Estimates for ideal, clean interfaces

According to ML-estimated r2SCAN+rVV10, Pt3Sn(111) on V2O5(001) (shcherbinaite structure) (remark: this method failed a lab check: a work of adhesion's change between two substrates) has a W_sep of 0.84 J m-2.

According to ML-estimated r2SCAN+rVV10, the TiGe₂(111)/Ca₂SiO₄(100) interface (remark: this method failed a lab check: work of separation) has a W_sep of 0.63 J m-2.

At the ML-estimated r2SCAN+rVV10 level, the Mo₃Ga(110)/GaAs(110) interface (remark: this method failed a lab check: work of separation) shows a W_sep of 2.66 J m-2.

According to ML-estimated r2SCAN+rVV10, the PtSb(101̄1)/SrNiF₆(112̄0) interface (remark: this method failed a lab check: work of separation) has a W_sep of 1.23 J m-2.

At the ML-estimated r2SCAN+rVV10 level, the MnPt(110)/CuAlTe₂(001) interface (remark: this method failed a lab check: work of separation) shows a W_sep of 1.79 J m-2.

At the ML-estimated r2SCAN+rVV10 level, the CdZnTe₂(100) [zincblende (110)]/La₂Hf₂O₇(110) interface shows a W_sep of 0.43 J m-2.

At the ML-estimated r2SCAN+rVV10 level, the FeAl₃Si₂(001)/ZrC(100) interface shows a W_sep of 2.39 J m-2.

According to ML-estimated r2SCAN+rVV10, P-3m1 TiTe2(0001) on P63/mmc Ti2AlN(0001) has a W_sep of 2.19 J m-2.